Surrogate-model predictions

Q: What does ML-estimated HSE06 give for Ag on Hf's site next to W on Hf's site in monoclinic HfO2?
A: The complex binding energy, Ag_Hf(-2) + W_Hf(+2) → Ag_Hf–W_Hf(0) is 1.28 eV.

Task: estimate the surrogate HSE06 result for a single Li interstitial as a nearest neighbour of the F-on-O substitution in rock-salt MgO.
Answer: binding energy (positive if they attract) (F_O(+1) + Li_i(+1) + 2 e⁻ → F_O–Li_i(0)) 0.33 eV

Q: What does surrogate HSE06 give for the Se_O-Zn_Al complex in θ-Al2O3?
A: The binding energy at E_F = the valence band's top is 2.24 eV.

Task: estimate the ML-HSE06 result for substitutional Ca on the Si site next to a single Na atom replacing Si in β-Si3N4.
Answer: complex binding energy with E_F at mid-gap -1.05 eV

Q: What does ML-estimated HSE06 give for a complex of a F_O substitution and an extra, interstitial N atom in beta-Ga2O3?
A: The fixed-charge binding energy for F_O(+1) + N_i(+2) → F_O–N_i(+3) is -0.87 eV.

Task: estimate the ML-estimated HSE06 result for a single Zn atom replacing In as a nearest neighbour of an extra Mn atom between lattice sites in bixbyite In2O3 in Ia-3.
Answer: binding energy (positive if they attract) (Zn_In(-1) + Mn_i(+2) → Zn_In–Mn_i(+1)) 1.57 eV

Q: What does ML-HSE06 give for a Li_Zn substitution beside As substituting for O in wurtzite ZnO in P63mc?
A: The binding energy (positive if they attract) (As_O(+1) + Li_Zn(0) → As_O–Li_Zn(+1)) is 2.06 eV.

Task: estimate the ML-predicted HSE06 result for La on Hf's site next to interstitial Hf in HfZrO4 in Pc (an ordered alloy).
Answer: pair binding energy (La_Hf(-1) + Hf_i(0) → La_Hf–Hf_i(-1)) 0.49 eV

Q: What does ML-estimated HSE06 give for a single Li interstitial immediately neighbouring the Fe interstitial in c-Si?
A: The reaction energy gain for Fe_i(+1) + Li_i(+1) → Fe_i–Li_i(+2) is -0.25 eV.

Task: estimate the ML-predicted HSE06 result for the first-neighbour pair formed by Y occupying one In site and the Cd-on-In substitution in InGaZnO4 in P2/m (an ordered alloy).
Answer: neutral binding energy 0.1 eV

Q: What does surrogate HSE06 give for the Sn_Ti-Cu_i complex in anatase TiO2?
A: The reaction energy gain for Sn_Ti(0) + Cu_i(+2) → Sn_Ti–Cu_i(+2) is -0.01 eV.

Task: estimate the ML-HSE06 result for the Mn-on-Ga substitution directly beside Fe at an interstitial site in wurtzite GaN in P63mc.
Answer: binding energy of the complex formed via Mn_Ga(-1) + Fe_i(+1) → Mn_Ga–Fe_i(0) 1.26 eV

Task: estimate the surrogate HSE06 result for interstitial Fe next to interstitial H in alpha-quartz SiO2 in P3221.
Answer: charge-neutral pair binding energy 1.67 eV

Task: estimate the estimated HSE06 result for O on C's site next to Y on C's site in diamond.
Answer: binding energy (positive if they attract) (between neutral defects) 5.51 eV

Task: estimate the estimated HSE06 result for Cl in place of one O atom next to an extra, interstitial Cl atom in wurtzite BeO.
Answer: binding energy of the pair in charge state 0 1.88 eV

Q: What does surrogate HSE06 give for a complex of In on the Ga site and an extra, interstitial Co atom in zinc-blende GaAs in F-43m?
A: The binding energy of the neutral pair is 0 eV.

Q: What does estimated HSE06 give for the nearest-neighbour configuration of O at a site normally held by N and the O monovacancy in orthorhombic Si2N2O?
A: The binding energy (positive if they attract) (O_N(+1) + v_O(0) → O_N–v_O(+1)) is 0.31 eV.

Q: What does ML-predicted HSE06 give for B at a site normally held by C next to a single La atom replacing Si in 4H-SiC?
A: The binding energy for E_F pinned at the conduction band's bottom is -0.87 eV.

Q: What does ML-predicted HSE06 give for C on O's site next to Sb on Sn's site in rutile SnO2?
A: The binding energy with pair and constituents neutral is 1.65 eV.

Q: What does estimated HSE06 give for a complex of substitutional rhenium on the zirconium sublattice and sulfur replacing an oxygen atom in monoclinic ZrO2 in P21/c?
A: The Fermi-level-dependent binding energy at the host's own trapped hole's level is -3.44 eV.

Task: estimate the estimated HSE06 result for B in place of one Ge atom paired with a Zn_Ge substitution in quartz-type GeO2.
Answer: binding energy evaluated at the host's own trapped hole's level 0.74 eV

Task: estimate the ML-HSE06 result for a single Se atom replacing O and a vacancy on the O sublattice side by side in hexagonal La2O3.
Answer: binding energy when E_F lies at mid-gap 0.76 eV

Task: estimate the ML-estimated HSE06 result for the Sn_In substitutional defect and a single N interstitial on neighbouring sites in zinc-blende InP.
Answer: energy gain upon Sn_In(+1) + N_i(0) → Sn_In–N_i(+1) 0.17 eV

Task: estimate the surrogate HSE06 result for an Y_i interstitial beside substitutional Nb on the Y sublattice in bixbyite Y2O3.
Answer: association energy for Nb_Y(0) + Y_i(+2) → Nb_Y–Y_i(+2) 0.99 eV

Q: What does ML-HSE06 give for the B_Ge-O_Ge complex in germanium?
A: The binding energy evaluated at the conduction band's bottom is 0 eV.

Task: estimate the ML-predicted HSE06 result for In on the Ga sublattice immediately neighbouring S substituting for P in zinc-blende GaP in F-43m.
Answer: neutral complex dissociation energy 0.1 eV